Estimates for ideal, clean interfaces

Within estimated r2SCAN+rVV10, P63/mcm Zr5Ge3 (10-10) covered by P-3m1 Ta2C (01-11) is found to have a work of separation of 3.6 J m-2.
Fm-3m Ag(111) on P-3m1 TiSe2(0001) was studied in estimated r2SCAN+rVV10, where its work of separation equals 1.03 J m-2.